Surrogate-model predictions

cubic GaSb(110) with a hexagonal V2AlC(0001) overlayer was studied in surrogate r2SCAN+rVV10 (remark: this method failed a lab check: work of separation), where its W_sep equals 2.78 J/m².
marcasite-type OsSb2(110) with a fcc Ac(110) overlayer was studied in surrogate r2SCAN+rVV10 (remark: this method failed a lab check: work of separation), where its W_sep equals 2.6 J/m².
monoclinic Pt3Si(10-1) with a hcp Os(10-11) overlayer was studied in surrogate r2SCAN+rVV10, where its W_sep equals 4.31 J/m².
trigonal SrZn2P2(10-11) with a tetragonal Ni2B(101) overlayer was studied in surrogate r2SCAN+rVV10 (remark: this method failed a lab check: work of separation), where its W_sep equals 2.19 J/m².
Within surrogate r2SCAN+rVV10, orthorhombic Zr2Se(010) with a Td-WTe2(001) overlayer is found to have a W_sep of 1.41 J/m².
Within surrogate r2SCAN+rVV10, Pnma Cr3C(010) on P-31m Ta2N(0001) is found to have a W_sep of 6.5 J/m².
Within surrogate r2SCAN+rVV10, Ag(111) on diamond-type C(001) (remark: this method failed its lab check) is found to have a W_sep of 1.9 J/m².
V(110) on α-cristobalite-type SiO2(001) was studied in surrogate r2SCAN+rVV10 (remark: this method failed a lab check: a work of adhesion's change between two substrates), where its W_sep equals 3.17 J/m².